Surrogate-model predictions

estimated r²SCAN+rVV10 gives MAX-phase Zr₂InN(0001) deposited on rhombohedral KLaO₂(10-14) (remark: this method failed a lab check: work of separation) a work of separation of 0.8 J/m². estimated r²SCAN+rVV10 gives hexagonal TiSe(10-10) deposited on rhombohedral Zr₃O(0001) a work of separation of 2.5 J/m². estimated r²SCAN+rVV10 predicts that F-43m TiCoSb(110) on P4/nmm CaHBr(001) has a work of separation of 0.2 J/m². estimated r²SCAN+rVV10 predicts that perovskite KMgH₃(100) deposited on tetragonal LaCuOS(001) has a work of separation of 1 J/m². estimated r²SCAN+rVV10 predicts that Zr(0001) on KBr(110) (rock salt structure) (remark: this method failed a lab check: a work of adhesion's change between two substrates) has a work of separation of 0.7 J/m². estimated r²SCAN+rVV10 predicts that a NiAl(110) coating on VC(110) (rock salt structure) (remark: this method has passed no lab check, and failed one on pairs that react) has a work of separation of 3.8 J/m². estimated r²SCAN+rVV10 gives C2/m Ni3Sn4(100) on Cmcm ZrSi(111) a work of separation of 3 J/m². estimated r²SCAN+rVV10 predicts that double perovskite Ca₃WO₆(001) deposited on tetragonal PbTiO₃(100) has a work of separation of 2.9 J/m². estimated r²SCAN+rVV10 predicts that cubic YZn(100) deposited on hcp Er(0001) has a work of separation of 2.7 J/m². estimated r²SCAN+rVV10 gives L10 NbIr(101) deposited on trigonal BaMg₂Bi₂(10-11) (remark: this method failed a lab check: work of separation) a work of separation of 1.7 J/m². estimated r²SCAN+rVV10 gives I222 Ag2BaSnS4(001) on P21 HfZrO4(001) [ferroelectric hafnia (100)] a work of separation of 0.7 J/m². estimated r²SCAN+rVV10 predicts that fcc Pt(111) deposited on orthorhombic YGe(001) has a work of separation of 3.7 J/m². estimated r²SCAN+rVV10 gives hexagonal WN(10-12) deposited on cubic AlAs(100) (remark: this method failed a lab check: work of separation) a work of separation of 3.2 J/m². estimated r²SCAN+rVV10 gives orthorhombic Zn₂SnO₄(001) [spinel (100)] deposited on cubic PbTiO₃(100) a work of separation of 1.6 J/m². estimated r²SCAN+rVV10 gives a Rh(111) coating on LiAlO₂(100) (γ-LiAlO2 structure) (remark: this method failed a lab check: a work of adhesion's change between two substrates) a work of separation of 0.8 J/m². estimated r²SCAN+rVV10 predicts that Rh(111) on ScPO4(100) (zircon structure) (remark: this method failed a lab check: a work of adhesion's change between two substrates) has a work of separation of 0.8 J/m². estimated r²SCAN+rVV10 predicts that tetragonal HfO₂(101) deposited on cubic CoO(100) has a work of separation of 1.4 J/m². estimated r²SCAN+rVV10 gives an Y(0001) coating on PbF₂(111) (fluorite structure) (remark: this method failed a lab check: a work of adhesion's change between two substrates) a work of separation of 2.7 J/m². estimated r²SCAN+rVV10 predicts that CsCl-type TmTl(110) deposited on C15 YPt₂(110) has a work of separation of 3.1 J/m². estimated r²SCAN+rVV10 gives hexagonal AlB₂(0001) deposited on cubic FeNi₃(100) a work of separation of 5 J/m². estimated r²SCAN+rVV10 predicts that Fm-3m PbS(100) on Pnma MgB4(001) has a work of separation of 1.3 J/m². estimated r²SCAN+rVV10 gives InSe(0001) [P6₃/mmc] deposited on orthorhombic InS(101) a work of separation of 0.3 J/m². estimated r²SCAN+rVV10 predicts that P63/mmc Os(10-10) on Pnnm OsP2(010) (remark: this method failed a lab check: work of separation) has a work of separation of 3.8 J/m². estimated r²SCAN+rVV10 gives cubic LuMg(100) deposited on tetragonal Ba₂Nb₅O₉(001) a work of separation of 2.4 J/m². estimated r²SCAN+rVV10 gives a Pt(001) coating on ZrSi(111) (FeB structure) (remark: this method has passed no lab check, and failed one on pairs that react) a work of separation of 5.1 J/m². estimated r²SCAN+rVV10 predicts that an In(101) coating on AlN(11−20) (wurtzite structure) (remark: this method failed its lab check) has a work of separation of 1.1 J/m². estimated r²SCAN+rVV10 gives a CoAl(110) coating on MgF₂(100) (rutile structure) (remark: this method failed a lab check: a work of adhesion's change between two substrates) a work of separation of 0.4 J/m². estimated r²SCAN+rVV10 gives Pt3Sn(111) on Mg-ended KMgF3(001) (cubic perovskite structure) (remark: this method failed a lab check: a work of adhesion's change between two substrates) a work of separation of 0.5 J/m². estimated r²SCAN+rVV10 predicts that P63/mmc Er(10-10) on I4/m Ta4N5(100) has a work of separation of 3.8 J/m². estimated r²SCAN+rVV10 gives Imm2 Cu2SnTe3(010) on I4/mmm Ba2ZnN2(110) (remark: this method failed a lab check: work of separation) a work of separation of 0.9 J/m². estimated r²SCAN+rVV10 predicts that tetragonal Zr₅Te₄(100) deposited on C15 ZrW₂(110) has a work of separation of 2.1 J/m². estimated r²SCAN+rVV10 gives tetragonal NbP(001) deposited on tetragonal SnO₂(100) (remark: this method failed a lab check: work of separation) a work of separation of 3.6 J/m².